ML-DFT (r2SCAN) gives the (100) surface of GaAl3As4 (P-43m) a surface energy of 1.10 J/m².

ML-DFT (r2SCAN) predicts that the (001) face of Pd2As7Te12 (Cm) has a surface energy of 0.13 J/m².

ML-DFT (r2SCAN) predicts that the (11-26) face of ScRh4Ga3 (R-3m) has a surface energy of 1.79 J/m².

ML-DFT (r2SCAN) predicts that the (110) surface of K3VSe4 (I-43m) has a surface energy of 0.23 J/m².

ML-DFT (r2SCAN) gives the (100) face of Zn2InAl (F-43m) a surface energy of 0.54 J/m².

ML-DFT (r2SCAN) predicts that the (100) surface of Mn4Pt5 (I4/mmm) has a surface energy of 1.97 J/m².

ML-DFT (r2SCAN) predicts that the (101) face of VCoAg (I4mm) has a surface energy of 1.94 J/m².

ML-DFT (r2SCAN) predicts that the (010) face of Tm2S3 (Immm) has a surface energy of 0.56 J/m².

ML-DFT-LDA predicts that the (110) surface of CuAs2 (Pa-3) has a surface energy of 0.81 J/m².

ML-DFT (r2SCAN) predicts that the (001) face of SrRhGa (P4/nmm) has a surface energy of 0.29 J/m².

ML-DFT (r2SCAN) gives the (012) surface of Ca2MgAsN (P21/m) a surface energy of 0.86 J/m².

ML-r2SCAN+rVV10 predicts that the (010) surface of Cd4Te3S (Pmn21) has a surface energy of 0.35 J/m².

ML-DFT (r2SCAN) gives the (110) face of TaRu4Si3 (Im-3m) a surface energy of 1.55 J/m².

ML-DFT (r2SCAN) gives the (01-15) face of Sc2CdP (R-3m) a surface energy of 0.99 J/m².

ML-r2SCAN+rVV10 predicts that the (201) face of AuHgCdTe3 (C2/m) has a surface energy of 0.32 J/m².

ML-r2SCAN+rVV10 predicts that the (150) face of Y6AgSe4 (Cmcm) has a surface energy of 1.01 J/m².

ML-DFT (r2SCAN) predicts that the (112) face of Hf2CuAu3In2 (P-4m2) has a surface energy of 1.20 J/m².

ML-DFT (r2SCAN) predicts that the (021) face of Ge12Sn3SiO32 (C2) has a surface energy of 1.14 J/m².

ML-DFT (r2SCAN) gives the (010) surface of La6Mg5Al9BiP (Cmmm) a surface energy of 0.82 J/m².

ML-DFT (r2SCAN) gives the (10-11) face of GdRh3B2 (P6/mmm) a surface energy of 1.90 J/m².

ML-DFT (r2SCAN) predicts that the (100) surface of Ta3W5 (Im-3m) has a surface energy of 3.63 J/m².

ML-DFT (r2SCAN) gives the (0001) face of TiNb4Te2Se6 (P6_3/mmc) a surface energy of 0.62 J/m².

ML-DFT (r2SCAN) gives the (132) surface of Sc6Ti2N7 (Cmmm) a surface energy of 1.42 J/m².

ML-DFT (r2SCAN) gives the (11-22) face of AlSnO3 (P-31m) a surface energy of 1.28 J/m².